Learned estimates of DFT results for real and hypothetical materials (not simulated directly)

| Formula | Space group | Method | Ideal solar conversion efficiency of a 0.5 micron thick PV cell without phonon-assisted absorption [%] |
|---|---|---|---|
| HfSe2Br2 | Pmna | ML-r2SCAN+rVV10 shifted to the HSE06 gap | 15 |
| Sr10SiSb4P9 | P-1 | ML-r2SCAN+rVV10 shifted to the HSE06 gap | 21 |
| triclinic C12H24CdI6Br4O2 | P-1, #2 | ML-r2SCAN+rVV10 shifted to the HSE06 gap | 7 |
| RbNaB2Br8 | P-3 | ML-r2SCAN+rVV10 shifted to the HSE06 gap | 0 |
| triclinic C13H11ClSc2ONi | P-1, #2 | ML-r2SCAN+rVV10 shifted to the HSE06 gap | 3 |
| triclinic VNb2O5 | P-1, #2 | ML-r2SCAN+U shifted to the HSE06 gap | 25 |
| Rb3Pa3CuAg2Se6S3 | Cmcm | ML-r2SCAN+rVV10 shifted to the HSE06 gap | 21 |
| triclinic C14H10N4 | P-1, #2 | ML-r2SCAN+rVV10 shifted to the HSE06 gap | 1 |
| orthorhombic TeSmCrO4 | Pnma, #62 | ML-r2SCAN+U shifted to the HSE06 gap | 5 |
| CuSbV2O6 | P-1 | ML-r2SCAN+U shifted to the HSE06 gap | 24 |
| MgNiTiO4 | Imma | ML-r2SCAN+U shifted to the HSE06 gap | 1 |
| monoclinic IrCu2Na3O6 | C2/m, #12 | ML-r2SCAN shifted to the HSE06 gap | 27 |
| orthorhombic AgNp3F10 | Cmcm, #63 | ML-r2SCAN shifted to the HSE06 gap | 1 |
| cubic BiAuBaSr | F-43m, #216 | ML-r2SCAN+rVV10 shifted to the HSE06 gap | 18 |
| monoclinic CoCs3F6 | C2/m, #12 | ML-r2SCAN+U shifted to the HSE06 gap | 0 |
| monoclinic TaNp3K2O12 | C2/m, #12 | ML-r2SCAN+U shifted to the HSE06 gap | 4 |
| BaSr7Ca2U6O28 | P-3m1 | ML-r2SCAN shifted to the HSE06 gap | 0 |
| monoclinic NaGeO4 | P2/c, #13 | ML-r2SCAN shifted to the HSE06 gap | 0 |
| rhombohedral Cr5Ba6O15 | R32, #155 | ML-r2SCAN shifted to the HSE06 gap | 14 |
| Sr2Mg2O2SSe | P3m1 | ML-r2SCAN shifted to the HSE06 gap + spin-orbit coupling | 0 |
| MnTlCo4CuO11 | C2/m | ML-r2SCAN+U shifted to the HSE06 gap | 19 |
| orthorhombic VY3La5O13 | Pbca, #61 | ML-r2SCAN shifted to the HSE06 gap | 5 |
| triclinic HfLiSrKCl8 | P-1, #2 | ML-r2SCAN+rVV10 shifted to the HSE06 gap | 0 |
| monoclinic Ga2Ag2GeSe6 | Cc, #9 | ML-r2SCAN+rVV10 shifted to the HSE06 gap | 22 |